Estimated by a model fitted to DFT

compound	theory	remark	work of separation [J/m²]
La(111) on MoSi-ended Mo3Si(001) (A15 structure)	ML-predicted r²SCAN+rVV10	this method has passed no lab check, and failed one on pairs that react	3.05
P-6m2 WC(11-20) on Pnnm Pd2B(010)	ML-predicted r²SCAN+rVV10	-	3.08
cubic V₃Ge(111) deposited on tetragonal Co₂B(101)	ML-predicted r²SCAN+rVV10	-	4.72
Fm-3m Ag(111) on P4/mbm Hf3Si2(100)	ML-predicted r²SCAN+rVV10	-	2.42
hexagonal TaB₂(101̄1) deposited on orthorhombic NiB(010)	ML-predicted r²SCAN+rVV10	-	3.17
tetragonal WB(001) deposited on hexagonal TaB₂(101̄1)	ML-predicted r²SCAN+rVV10	-	3.8
cubic TbAs(100) deposited on cubic LaAlO₃(110)	ML-predicted r²SCAN+rVV10	this method failed a lab check: work of separation	0.94
cubic TbTe(100) deposited on hexagonal AlB₂(0001)	ML-predicted r²SCAN+rVV10	-	1.72
orthorhombic PbZrO₃(001) deposited on cubic ThO₂(110)	ML-predicted r²SCAN+rVV10	-	1.54
cubic V₃Sb(100) deposited on rhombohedral NaLuS₂(101̄4)	ML-predicted r²SCAN+rVV10	this method failed a lab check: work of separation	1.16
La(111)–rutile-type SiO₂(100) interface	ML-predicted r²SCAN+rVV10	this method failed a lab check: a work of adhesion's change between two substrates	0.91
cubic SnTe(111) deposited on cubic GaAs(111)B	ML-predicted r²SCAN+rVV10	-	0.87